compound, symmetry, theory, result
monoclinic Cu₂BS₃, "Cc, #9", "ML-r2SCAN, quasi-harmonic to first order", mean linear thermal expansion at 300 K by r2SCAN 8.7 10⁻⁶/K
V2Rh3Ge, Cmmm, ML-DFT-r2SCAN, shear modulus 105 GPa
rhombohedral LiPrS₂, "R-3m, #166", ML-DFT-HSE06, electronic permittivity 5.38
Li4MoCl6F, F-43m, ML-r2SCAN+U+rVV10, hole mass 5.3 m_e